crystal  space group  case  functional  remark  ε(0/-1) − Ev [eV]
monoclinic ScNaB2O5  #14  Co atom occupying a B lattice site (CoB)  ML-r²SCAN with HSE06 band edges  further charges may be stable  2.95
rhombohedral WCa3O6  #148  Nb atom occupying a W lattice site (NbW)  ML-DD-RSH-CAM  further charges may be stable  2.41
Li2Ca2(SO4)3  Pbcn  Li vacancy  ML-HSE06  further charges may be stable  0.94
monoclinic W2InCuO8  #15  Mg atom occupying an In lattice site (MgIn)  ML-DD-RSH-CAM  further charges may be stable  0.96
hexagonal CuLa3GeSe7  #173  Ag atom occupying a Ge lattice site (AgGe)  ML-r²SCAN+rVV10 with HSE06 band edges  further charges may be stable  0.54
CsLaHgTe3  Cmcm  Cs on La's site  ML-r²SCAN with HSE06 band edges  further charges may be stable  0.32
monoclinic Mg3Ba2F10  #12  Li atom occupying a Mg lattice site (LiMg)  ML-HSE06  further charges may be stable  1.29
CaCd2Se2S  Cmc21  In on Cd's site  ML-HSE06  further charges may be stable  2.51
BaGa2Zr2O8  Pc  Mg on Ga's site  ML-HSE06  further charges may be stable  0.99
orthorhombic SnAl2O5  #62  Al-on-Sn antisite defect (AlSn)  ML-DD-RSH-CAM  further charges may be stable  2.77
monoclinic AgGaCd5SeS6  #11  missing Ag atom (VAg)  ML-HSE06  further charges may be stable  0.21
orthorhombic Al4Bi2Se9  #55  Ca atom occupying an Al lattice site (CaAl)  ML-r²SCAN with HSE06 band edges  further charges may be stable  0.54
orthorhombic SbO5P  #19  missing O atom (VO)  ML-DD-RSH-CAM  further charges may be stable  6.09
triclinic SrZrP2O8  #2  Al atom occupying a Zr lattice site (AlZr)  ML-DD-RSH-CAM  further charges may be stable  2.72
Al4SnSe7  Pc  N on Se's site  ML-r²SCAN+rVV10 with HSE06 band edges  further charges may be stable  0.60
alpha-ZnSO4  -  N atom occupying an O lattice site (NO)  ML-r²SCAN with HSE06 band edges  further charges may be stable  2.16